Estimated by a model fitted to DFT

InF₃ (011̄2) (R3̄c) with an IrGe₄ (101̄0) (P3₁21) overlayer
functional: ML-predicted r2SCAN+rVV10
remark: this method failed a lab check: work of separation
work of separation: 0.91 J/m²

Pn-3m Cu2O(111) on R-3m Ba3V2O8(0001)
functional: ML-predicted r2SCAN+rVV10
work of separation: 0.67 J/m²

TaN (112̄0) (P6̄2m) with a ZrAl₃ (101) (I4/mmm) overlayer
functional: ML-predicted r2SCAN+rVV10
work of separation: 2.74 J/m²

P63/mmc ZrNi3(0001) on Fm-3m Ir(111)
functional: ML-predicted r2SCAN+rVV10
work of separation: 5.59 J/m²

PbClF (001) (P4/nmm) with a CaMg₂As₂ (101̄1) (P3̄m1) overlayer
functional: ML-predicted r2SCAN+rVV10
work of separation: 0.42 J/m²

GaSe (0001) (P6̄m2) with a TiW (100) (Fd3̄m) [bcc (100)] overlayer
functional: ML-predicted r2SCAN+rVV10
remark: this method failed a lab check: work of separation
work of separation: 2.08 J/m²

Pt (100) (Fm3̄m) with a NiB (010) (Cmcm) overlayer
functional: ML-predicted r2SCAN+rVV10
work of separation: 3.66 J/m²

FeAl₃Si₂ (001) (Pbcn) with a Pt (110) (Fm3̄m) overlayer
functional: ML-predicted r2SCAN+rVV10
work of separation: 5.76 J/m²

P4/mmm NbRu(101) on P-43m Cu3TaS4(110)
functional: ML-predicted r2SCAN+rVV10
remark: this method failed a lab check: work of separation
work of separation: 2.42 J/m²

Sr₂Nb₂O₇ (010) (Cmc2₁) with a FePd (001) (P4/mmm) overlayer
functional: ML-predicted r2SCAN+rVV10
remark: this method failed a lab check: work of separation
work of separation: 1.43 J/m²

Pm-3m Mg3NF3(100) on Pnma YF3(010)
functional: ML-predicted r2SCAN+rVV10
work of separation: 0.63 J/m²

Fm-3m Au(100) on P21/c As2S3(010)
functional: ML-predicted r2SCAN+rVV10
remark: this method failed a lab check: work of separation
work of separation: 0.6 J/m²

Ga₂O₃ (100) (C2/m) with a PtSn (101̄1) (P6₃/mmc) overlayer
functional: ML-predicted r2SCAN+rVV10
remark: this method failed a lab check: work of separation
work of separation: 0.83 J/m²

YSi₂ (101) (I4₁/amd) with a TiIr₃ (100) (Pm3̄m) overlayer
functional: ML-predicted r2SCAN+rVV10
work of separation: 5.12 J/m²

InTaO₄ (010) (P2/c) with a CuAlS₂ (110) (I4̄2d) overlayer
functional: ML-predicted r2SCAN+rVV10
work of separation: 1.17 J/m²

WS₂ (0001) (P6₃/mmc) with a ZnSe (111)B (F4̄3m) overlayer
functional: ML-predicted r2SCAN+rVV10
work of separation: 0.3 J/m²